Predictions of a model fitted to DFT (not simulated directly):

ML-r²SCAN+rVV10 gives the ruthenium aluminide (110)/1L platinum ditelluride junction an unrelaxed work of separation W<sub>sep</sub> of 1.86 J/m2.
ML-r²SCAN+rVV10 gives triclinic C<sub>6</sub>H<sub>7</sub>ClO<sub>4</sub> (P-1, #2) an average electron effective mass of 6.6 m0.
ML-r²SCAN+rVV10 gives monoclinic C<sub>15</sub>H<sub>17</sub>N<sub>3</sub>O<sub>2</sub> (P2<sub>1</sub>, #4) an effective mass of a hole (m*<sub>h</sub>) of 9.8 m0.
ML-DFT (PBEsol) gives hexagonal AlB<sub>4</sub>Be<sub>4</sub>GeMn<sub>2</sub> (P-6, #174) an incompressibility of 173 GPa.
ML-DFT (r2SCAN) gives the Co(Pd) alloy at 550 K a ΔG<sub>seg</sub> (bulk → GB) of -0.31 eV.
ML-DFT (r2SCAN) gives the osmium diboride/4H-SiC (0001) metal-semiconductor junction an interfacial energy of 1.85 J/m2.
ML-DFT (r2SCAN) gives amorphous silicon aluminum scandium magnesium oxide (Si<sub>0.48</sub>Al<sub>0.4</sub>Sc<sub>0.06</sub>Mg<sub>0.06</sub>O<sub>1.71</sub>) (remark: a learned potential made the glass) a predicted band gap E<sub>g</sub> including band-tail states of 4.38 eV.
ML-r²SCAN+rVV10 predicts that Os(0001) on B-ended HfB2(0001) (aluminium diboride structure) (remark: this method failed a lab check) has an interface separation energy of 5.27 J/m2.
ML-r²SCAN+rVV10 predicts that the Zr-terminated orthorhombic perovskite-type calcium zirconate (010)/nickel monoaluminide (110) interface (remark: this method failed a lab check) has an interface separation energy of 1.34 J/m2.
an ML model of the study of a defect (r²SCAN, against HSE06's band edges) predicts that Pd<sub>Ga</sub> in orthorhombic GaMg<sub>2</sub>N<sub>4</sub>Sb (Pmn2<sub>1</sub>, #31) (remark: further charges may be stable) has a ΔH<sub>f</sub> of the defect at E<sub>F</sub> = E<sub>VBM</sub> + E<sub>g</sub>/2 in its most favorable growth limit of 5.10 eV.
ML-r²SCAN with hybrid band edges gives the gallium antimonide/Ti<sub>0.9</sub>Zr<sub>0.1</sub>O<sub>2</sub> interface (remark: a learned potential made the glass; this method failed a lab check) a conduction band offset (Ti<sub>0.9</sub>Zr<sub>0.1</sub>O<sub>2</sub> minus GaSb) of 0.79 eV.
ML-r²SCAN+rVV10 with HSE06 band edges gives P4/nmm SrTiN2(001) on F-43m CdS(100) a valence band offset ΔE<sub>v</sub> (positive if lower in CdS) of 1.29 eV.
an ML model of a learned potential gives amorphous Te-Si-Ga (24 at.% Si and 17 at.% Ga, balance Te) a density ρ of 4.48 g/cc.
ML-HSE06+SOC predicts that the interface of In<sub>0.875</sub>Ga<sub>0.125</sub>As<sub>0.375</sub>P<sub>0.625</sub> with gallium antimonide, coherently strained to (001)-oriented In<sub>0.25</sub>Al<sub>0.75</sub>Sb (remark: this method failed a lab check) has a conduction band offset ΔE<sub>c</sub> (positive if lower in In<sub>0.875</sub>Ga<sub>0.125</sub>As<sub>0.375</sub>P<sub>0.625</sub>) of 0.53 eV.
ML-r²SCAN+rVV10 gives amorphous Al<sub>24.6</sub>Mg<sub>21.8</sub>O<sub>43.4</sub>N<sub>10.2</sub> (remark: a learned potential made the glass) an energy of formation of -2.69 eV/atom.
ML-hybrid DFT (HSE06) predicts that triclinic B<sub>9</sub>Cs<sub>4</sub>Se<sub>9</sub>(1-10) (P-1, #2) (from the bulk band edges) has an ionization potential of 5.12 eV.
ML-r²SCAN+rVV10 with HSE06 band edges predicts that F-43m ZnSe(111)A on Fm-3m CaO(100) has a valence band offset ΔE<sub>v</sub> (positive if lower in CaO) of 1.64 eV.
ML-r²SCAN+rVV10 predicts that orthorhombic Ba<sub>8</sub>Ga<sub>3</sub>In<sub>9</sub>Si<sub>4</sub> (Fmmm, #69) has a formation energy per atom of -0.53 eV/atom.
ML-r²SCAN+rVV10 predicts that orthorhombic Al<sub>2</sub>BInSe<sub>6</sub> (Pbca, #61) has a predicted electronic band gap of 2.05 eV.
ML-r²SCAN+rVV10 with HSE06 band edges predicts that Mg<sub>Cu</sub> in monoclinic Cu<sub>2</sub>In<sub>2</sub>STe<sub>3</sub> (C2, #5) (remark: further charges may be stable) has a (+/0) thermodynamic transition level above the valence band edge of 0.98 eV.
ML-r²SCAN+rVV10 gives the berlinite-type gallium phosphate (01−12)/aluminum (111) interface (remark: this method failed a lab check) an interface separation energy of 0.99 J/m2.
ML-r²SCAN+rVV10 with HSE06 band edges gives the hafnium (10-10)/scandium borate (10-14) interface (remark: this method failed a lab check) an n-type barrier height of 1.36 eV.
ML-DFT (r2SCAN) predicts that NbRuGe (Pmmm) has a bulk resistivity at room temperature of 78 micro-ohm cm.
ML-r²SCAN on a learned potential's paths predicts that sulfur diffusion via vacancies in orthorhombic As<sub>2</sub>S<sub>2</sub>Te (Cmc2<sub>1</sub>, #36) (ion charge: -2, path: the easiest) has a migration barrier E<sub>m</sub> of 0.65 eV.